Calculated results with some random noise added

Compound & Symmetry & System & Theory & Remark & Result \\
\hline
monoclinic HfO2 & P21/c & Al at a site normally held by Hf immediately neighbouring a single Ba atom replacing Hf & approximate HSE06 & the host may rearrange around Al_Hf–Ba_Hf(0); the host may rearrange around Al_Hf(+1); the host may rearrange around Ba_Hf(+1); a lower state of Ba_Hf(+1) may be missing & binding energy (positive if they attract) (Fermi level at the host's own trapped hole's level) 1.38 eV \\
bixbyite In2O3 & - & nearest-neighbor pair of a fluorine interstitial and germanium at an indium site & approximate HSE06 & Ge_In–F_i can rearrange into a lower defect; F_i can rearrange into a lower defect & neutral binding energy 1.81 eV \\
HfZrO4 & Pc & La_Zr-W_Hf complex, an ordered alloy & approximate HSE06 & some electrons of La_Zr–W_Hf(-4) may be the host's own; some electrons of W_Hf(-3) may be the host's own & complex binding energy, La_Zr(-1) + W_Hf(-3) → La_Zr–W_Hf(-4) -0.44 eV \\
monoclinic ZrO2 & P21/c & single Ca atom replacing Zr next to Si occupying one Zr site & approximate HSE06 & - & binding energy (positive if they attract) (Fermi level at mid-gap) 0.5 eV \\